{"compound": "Au3Rh", "space_group": "Cmmm", "method": "ML-DFT-r2SCAN", "fraction of incident sunlight absorbed by an opaque specimen [%]": 30.0}
{"compound": "Ga6IrNa", "space_group": "P4/mmm", "method": "ML-DFT-r2SCAN", "fraction of incident sunlight absorbed by an opaque specimen [%]": 35.6}
{"compound": "LuTa2YC4", "space_group": "R-3m", "method": "ML-DFT-r2SCAN", "fraction of incident sunlight absorbed by an opaque specimen [%]": 51.8}
{"compound": "Pb3S4", "space_group": "R-3m", "method": "ML-r2SCAN+rVV10", "fraction of incident sunlight absorbed by an opaque specimen [%]": 62.8}
{"compound": "ZrNi3Cu9", "space_group": "C2/m", "method": "ML-DFT-r2SCAN", "fraction of incident sunlight absorbed by an opaque specimen [%]": 33.5}
{"compound": "Cu6ZrHf2", "space_group": "P6/mmm", "method": "ML-DFT-r2SCAN", "fraction of incident sunlight absorbed by an opaque specimen [%]": 35.6}
{"compound": "La5Al2Sn2", "space_group": "Cmce", "method": "ML-DFT-r2SCAN", "fraction of incident sunlight absorbed by an opaque specimen [%]": 47.7}
{"compound": "SrZnGa3Cu2Ir", "space_group": "R3m", "method": "ML-DFT-r2SCAN", "fraction of incident sunlight absorbed by an opaque specimen [%]": 37.0}
{"compound": "AgPdLaSr", "space_group": "F-43m", "method": "ML-DFT-r2SCAN", "fraction of incident sunlight absorbed by an opaque specimen [%]": 45.5}
{"compound": "PdPrSi2", "space_group": "Cmcm", "method": "ML-DFT-r2SCAN", "fraction of incident sunlight absorbed by an opaque specimen [%]": 44.5}
{"compound": "Bi2Ni3CuTh", "space_group": "Immm", "method": "ML-DFT-r2SCAN", "fraction of incident sunlight absorbed by an opaque specimen [%]": 43.7}
{"compound": "In4AgRu", "space_group": "I4/mcm", "method": "ML-DFT-r2SCAN", "fraction of incident sunlight absorbed by an opaque specimen [%]": 40.4}
{"compound": "Ni2PtGe", "space_group": "I4/mcm", "method": "ML-DFT-r2SCAN", "fraction of incident sunlight absorbed by an opaque specimen [%]": 37.3}
{"compound": "ErGa3", "space_group": "R-3m", "method": "ML-DFT-r2SCAN", "fraction of incident sunlight absorbed by an opaque specimen [%]": 29.7}
{"compound": "Zr2Si7", "space_group": "R-3m", "method": "ML-DFT-r2SCAN", "fraction of incident sunlight absorbed by an opaque specimen [%]": 38.5}
{"compound": "ScRh2As", "space_group": "F-43m", "method": "ML-DFT-r2SCAN", "fraction of incident sunlight absorbed by an opaque specimen [%]": 49.2}
{"compound": "SrN4", "space_group": "P-1", "method": "ML-DFT-r2SCAN", "fraction of incident sunlight absorbed by an opaque specimen [%]": 42.2}
{"compound": "Cu2Sn5In5", "space_group": "C2/m", "method": "ML-DFT-r2SCAN", "fraction of incident sunlight absorbed by an opaque specimen [%]": 15.9}
{"compound": "Ni12PrB6", "space_group": "Cmc21", "method": "ML-DFT-r2SCAN", "fraction of incident sunlight absorbed by an opaque specimen [%]": 40.2}
{"compound": "Ca3Zn4Ga2", "space_group": "P-62m", "method": "ML-DFT-r2SCAN", "fraction of incident sunlight absorbed by an opaque specimen [%]": 33.6}
{"compound": "LaGa2Al", "space_group": "Cmcm", "method": "ML-DFT-r2SCAN", "fraction of incident sunlight absorbed by an opaque specimen [%]": 36.8}
{"compound": "Fe3V3Si2", "space_group": "R32", "method": "ML-DFT-r2SCAN", "fraction of incident sunlight absorbed by an opaque specimen [%]": 40.1}
{"compound": "Pt6NaYO8", "space_group": "Pm-3", "method": "ML-DFT-r2SCAN", "fraction of incident sunlight absorbed by an opaque specimen [%]": 60.6}
{"compound": "Al10Ti2MgEu3La", "space_group": "I-4m2", "method": "ML-DFT-r2SCAN", "fraction of incident sunlight absorbed by an opaque specimen [%]": 43.4}